# Output of a DFT surrogate for known or invented materials

Sn2Tl2EuI8 (P4/nbm, tetragonal) by ML-r2SCAN+rVV10 => hole effective mass 16.3 mₑ